# Approximate values from a learned model (not simulated directly)

At the ML-DFT-r2SCAN level, amorphous Hf46Al34Si20 oxide (remark: a learned potential made the glass) shows a DC dielectric constant of 12.
At the ML-DFT-r2SCAN level, amorphous Te63Pt22Nb15 oxide (remark: a learned potential made the glass) shows a DC dielectric constant of 22.
At the ML-DFT-r2SCAN level, (ZrO2)0.817(Sc2O3)0.183 glass (remark: a learned potential made the glass) shows a DC dielectric constant of 23.
According to ML-DFT-r2SCAN, Fe21Si32N35H12 glass (at.%, mass density 1.704 g cm⁻³) (remark: a learned potential made the glass) has a DC dielectric constant of 8.
According to ML-DFT-r2SCAN, Hf0.56La0.44O1.362N0.279 glass (remark: a learned potential made the glass) has a DC dielectric constant of 23.
At the ML-DFT-r2SCAN level, Al0.76Hf0.16La0.08O1.016N0.376 glass (remark: a learned potential made the glass) shows a DC dielectric constant of 13.
At the ML-DFT-r2SCAN level, (Ta2O5)0.449(CaO)0.551 glass (remark: a learned potential made the glass) shows a DC dielectric constant of 16.
According to ML-DFT-r2SCAN, Ge19Sb5Se10S66 glass (at.%) (remark: a learned potential made the glass) has a DC dielectric constant of 6.8.
At the ML-DFT-r2SCAN level, (In2O3)0.445(Ga2O3)0.373(SiO2)0.182 glass (remark: a learned potential made the glass) shows a DC dielectric constant of 13.
At the ML-DFT-r2SCAN level, Si0.5B0.32Zr0.18O0.845N0.664 glass (remark: a learned potential made the glass) shows a DC dielectric constant of 8.
According to ML-DFT-r2SCAN, (Al2O3)0.316(TiO2)0.408(HfO2)0.276 glass (remark: a learned potential made the glass) has a DC dielectric constant of 16.
According to ML-DFT-r2SCAN, amorphous Zr54Mo25Zn21 oxide (remark: a learned potential made the glass) has a DC dielectric constant of 20.
According to ML-DFT-r2SCAN, Ta26Al16Se58 glass (at.%) (remark: a learned potential made the glass) has a DC dielectric constant of 14.
At the ML-DFT-r2SCAN level, amorphous In49Y27Zr24 oxide (remark: a learned potential made the glass) shows a DC dielectric constant of 19.
According to ML-DFT-r2SCAN, amorphous Si56Ni25P19 oxide (remark: a learned potential made the glass) has a DC dielectric constant of 4.9.
At the ML-DFT-r2SCAN level, Ge11Te29S60 glass (at.%) (remark: a learned potential made the glass) shows a DC dielectric constant of 12.
At the ML-DFT-r2SCAN level, (ZnO)0.84(GeO2)0.11(WO3)0.05 glass (remark: a learned potential made the glass) shows a DC dielectric constant of 13.
At the ML-DFT-r2SCAN level, (Ta2O5)0.81(Bi2O3)0.19 glass (remark: a learned potential made the glass) shows a DC dielectric constant of 21.
At the ML-DFT-r2SCAN level, amorphous Sn41In32Ni16Al11 oxide (remark: a learned potential made the glass) shows a DC dielectric constant of 15.
At the ML-DFT-r2SCAN level, (ZrO2)0.632(Al2O3)0.149(SiO2)0.218 glass (remark: a learned potential made the glass) shows a DC dielectric constant of 15.
According to ML-DFT-r2SCAN, (SnO2)0.79(MgO)0.13(ZnO)0.08 glass (remark: a learned potential made the glass) has a DC dielectric constant of 14.
At the ML-DFT-r2SCAN level, Ge32As34Se34 glass (at.%) (remark: a learned potential made the glass) shows a DC dielectric constant of 15.
At the ML-DFT-r2SCAN level, Ge25B20Te55 glass (at.%) (remark: a learned potential made the glass) shows a DC dielectric constant of 19.
At the ML-DFT-r2SCAN level, Ge22As7Se71 glass (at.%) (remark: a learned potential made the glass) shows a DC dielectric constant of 8.
At the ML-DFT-r2SCAN level, amorphous Ta63Ti32Nb5 oxide (remark: a learned potential made the glass) shows a DC dielectric constant of 22.
According to ML-DFT-r2SCAN, (In2O3)0.429(SnO2)0.486(MgO)0.086 glass (remark: a learned potential made the glass) has a DC dielectric constant of 15.
According to ML-DFT-r2SCAN, amorphous In43Zn42Mg15 oxide (remark: a learned potential made the glass) has a DC dielectric constant of 14.
At the ML-DFT-r2SCAN level, Zr44Si19Se37 glass (at.%) (remark: a learned potential made the glass) shows a DC dielectric constant of 19.
According to ML-DFT-r2SCAN, amorphous Hf57Sr23Si20 oxide (remark: a learned potential made the glass) has a DC dielectric constant of 14.
At the ML-DFT-r2SCAN level, amorphous Ge17Te43S35Se5 (remark: a learned potential made the glass) shows a DC dielectric constant of 15.
According to ML-DFT-r2SCAN, amorphous Ta74Co15Al11 oxide (remark: a learned potential made the glass) has a DC dielectric constant of 16.
At the ML-DFT-r2SCAN level, Ge0.67Hf0.24Zr0.09O0.461N1.026 glass (remark: a learned potential made the glass) shows a DC dielectric constant of 16.